A fitted model's guesses for materials that may not exist (not first-principles results)

[ML-r2SCAN with HSE06 band edges] MgSiAs2 (Pmc21), Si vacancy (remark: further charges may be stable): E(0/-1) - E_VBM = 0.80 eV
[ML-DD-RSH-CAM] calcium metasilicate (CaSiO3) (P-1), Pt_Ca (remark: further charges may be stable): E(0/-1) - E_VBM = 6.36 eV
[ML-r2SCAN with HSE06 band edges] silicon pyrophosphate (SiP2O7) (P6_3/m), N_O (remark: further charges may be stable): E(0/-1) - E_VBM = 2.70 eV
[ML-DD-RSH-CAM] K3BP2 (P2_1/c), V_P (remark: further charges may be stable): E(0/-1) - E_VBM = 3.27 eV
[ML-hybrid DFT (HSE06)] NaCu4AsTe4 (P2_1), As_Cu (remark: further charges may be stable): E(0/-1) - E_VBM = 0.77 eV
[ML-r2SCAN with HSE06 band edges] GeSi7 (P-43m), vanadium on the Ge site (remark: further charges may be stable): E(0/-1) - E_VBM = 0.70 eV
[ML-hybrid DFT (HSE06)] aluminium telluride (Al2Te3) (P6_1), V_Al (remark: further charges may be stable): E(0/-1) - E_VBM = 0.48 eV
[ML-hybrid DFT (HSE06)] BaTe2F10 (C2/c), F_i (remark: further charges may be stable): E(0/-1) - E_VBM = 2.42 eV
[ML-DD-RSH-CAM] magnesium thioaluminate (MgAl2S4) (R-3m), Li_Mg (remark: further charges may be stable): E(0/-1) - E_VBM = 0.90 eV
[ML-r2SCAN with HSE06 band edges] Ca3GaN3 (P2_1/c), N_i (remark: further charges may be stable): E(0/-1) - E_VBM = 1.77 eV
[ML-r2SCAN+rVV10 with HSE06 band edges] CsAgO (I4/mmm), C_O (remark: further charges may be stable): E(0/-1) - E_VBM = 2.45 eV
[ML-r2SCAN+rVV10 with HSE06 band edges] ternary skutterudite Co2Ge3Se3, V_Co (remark: further charges may be stable): E(0/-1) - E_VBM = 0.25 eV
[ML-r2SCAN with HSE06 band edges] TiW2O8 (P2_13), vanadium on the Ti site (remark: further charges may be stable): E(0/-1) - E_VBM = 3.30 eV
[ML-r2SCAN with HSE06 band edges] Mg3Mn2GeN6 (R-3m), interstitial N (remark: further charges may be stable): E(0/-1) - E_VBM = 1.58 eV
[ML-hybrid DFT (HSE06)] BaBi2O4 (C2/m), Pb_Bi (remark: further charges may be stable): E(0/-1) - E_VBM = 1.06 eV
[ML-r2SCAN with HSE06 band edges] HgSr2AlS4 (Pmn21), Hg vacancy (remark: further charges may be stable): E(0/-1) - E_VBM = 0.62 eV